Estimated by a model fitted to DFT

α-quartz SiO2, nearest-neighbor pair of an Y_Si substitution and gallium in place of one silicon atom
functional: surrogate HSE06
remark: shallow levels aren't counted
transition level above valence band (0/-1): 1.96 eV

cubic BN, Be on the B sublattice next to the Mo_B substitutional defect
functional: ML-HSE06
remark: shallow levels aren't counted
(-1/-2) level measured from the valence band maximum: 5.75 eV

wurtzite AlN [P63mc], nearest-neighbor pair of an extra, interstitial Cl atom and Be replacing an Al atom
functional: ML-predicted HSE06
remark: shallow levels aren't counted
position of the +1/0 level above the VBM: 0.49 eV

β-Si3N4 [P63/m], Mn_Si-Na_Si pair
functional: ML-HSE06
remark: shallow levels aren't counted
thermodynamic -4/-5 level above the valence band: 4.28 eV